Calculated results with some random noise added

With approximate HSE06, we obtain for an Y–Hf defect pair (YLa–HfLa) in A-La$_2$O$_3$ an ε(0/1-) − E$_v$ of 4.61 eV.